| Crystal | Space group | Method | Electron effective mass [mₑ] |
|---|---|---|---|
| MnO3Si clinopyroxene | - | ML-r2SCAN+U | 0.46 |
| B14H10SnO6 | P2/c | ML-r2SCAN+rVV10 | 2.8 |
| AgAsCl6Cs2 | Fm-3m | ML-r2SCAN+rVV10 | 0.33 |
| Rb5GaPb8 | P-31c | ML-r²SCAN | 0.40 |
| Sr3Zr2TiO9 | P-3m1 | ML-r²SCAN | 0.83 |
| As4In2SiZn | I-42m | ML-HSE06 with spin-orbit coupling where it matters, over all directions | 0.074 |
| O12Si3TeZn7 | P-43n | ML-r²SCAN | 0.35 |
| Cs4CuBi2Au | P1 | ML-r2SCAN+rVV10 | 0.44 |